Source of all values: a machine-learned model estimating the named method's output, not calculations or measurements. Some random noise has been added.

If ML-HSE06 is used for an interstitial S atom attached to a single P4V defect in germanium (remark: all defects neutral), the resulting interstitial trapping energy is 1.6 eV.
Question: For a complex of substitutional H on the Ge site and Co at a site normally held by Ge at nearest-neighbour separation in SiGe, ordered as zinc blende (the real alloy is random) (remark: all defects neutral), what is the defect-pair binding energy in ML-HSE06? Answer: 0.8 eV.
What does ML-HSE06 give for the neutral binding energy (referenced to the two isolated neutral defects, positive if pairing is favoured) of the nearest-neighbour pair of H at an interstitial site and the Ru interstitial in SiGe, ordered as zinc blende (the real alloy is random)? 1.67 eV.
System: substitutional Hf immediately neighbouring Si substituting for Ge in Ge; functional: ML-HSE06; binding energy (drop in energy from two distant neutral defects to one neutral pair): 0.09 eV.
The defect binding energy (pair and separate parts all uncharged, positive means bound) for SiGe, ordered as zinc blende (the real alloy is random) containing one W atom in an interstitial position and a single Ag atom replacing Si as nearest neighbours, according to ML-HSE06, is about 1.5 eV.
